Crystal & Symmetry & Method & Formation energy [eV per atom] \\
\hline
CoRuPd & R-3m & ML-r2SCAN & 0.1 \\
Sr4Mn9Co9Cu3Ru3 & P3m1 & ML-r2SCAN & 0.0 \\